ML-DFT (r2SCAN) predicts that ScSbTe3 [P21/m] has an ε_∞ (r2SCAN) of 13.4.
ML-DFT (r2SCAN) predicts that Ca₄O₃ [Pmmn] has a ρ(300 K) of 27.0 uOhm cm.
ML-r²SCAN+rVV10 with HSE06 band edges predicts that monolayer BiOCl contacted by CuZn(110) (remark: this method failed a lab check) has an n-SBH of -0.12 eV.
ML-r²SCAN+rVV10 with HSE06 band edges predicts that monolayer MoS₂ contacted by Ni(100) (remark: this method failed a lab check) has an n-SBH of 0.82 eV.
ML-r²SCAN with HSE06's shift predicts that amorphous Al76Ge24 oxide (remark: a learned potential made the glass; this method failed a lab check) has a predicted Tauc-plot optical bandgap of 4.76 eV.
ML-DFT (r2SCAN) predicts that the amorphous SiO₂/HfO₂ interface modified by an oxide layer of 75 at.% Sc and 25 at.% La on a cation basis (remark: a learned potential made the glass; this method failed a lab check; the HfO2 is largely crystalline) has a Vth change of -0.282 V.
ML-DFT (r2SCAN) gives Sn₂Ge₂O₇ [P-1] (remark: without LO-TO splitting) a highest optical phonon frequency at Γ of 898 cm⁻¹.
ML-DFT (r2SCAN) gives the (110) surface of CeCu4Cd [F-43m] an energy of fluorine adsorption with the regularized-restored SCAN (r²SCAN) functional of -2.30 eV.
ML-r²SCAN+rVV10 gives a Mg(0001) coating on RuO₂(100) (remark: this method failed a lab check) an ideal work of separation of 4.14 J m⁻².
ML-DFT (r2SCAN) gives Gd₃Ga₂ [P4₂/mnm] a bulk modulus of 59 GPa.
ML-DFT (r2SCAN) gives Ca and Ge on each other's sites in Ca5Ge2N6 [C2/m] (charge: 0) a close anti-site pair energy of 3.71 eV.
ML-r²SCAN+rVV10 with HSE06 band edges predicts that the orthorhombic ScGe₂(010)/orthorhombic Ag₃PS₄(100) interface (remark: this method failed a lab check) has an n-SBH of 0.66 eV.
ML-DFT (r2SCAN) gives K3Ba2O8 [R-3m] a G of 17.5 GPa.
ML-DFT (r2SCAN) predicts that the (2-1-12) surface of CaSiSO₆ [P312] (from the bulk band edges) has an ionisation energy of 7.98 eV.
ML-r²SCAN+rVV10 predicts that P63/mmc Co(0001) on R-3m GeSb2Te4(0001) (remark: this method failed a lab check) has an ideal work of separation of 1.31 J m⁻².
ML-DFT (r2SCAN) predicts that CaMg₂MoO₆ [R3] (at a temperature of 300 K) has a phonon thermal conductivity of the isotopically pure crystal of 4.8 W/m·K.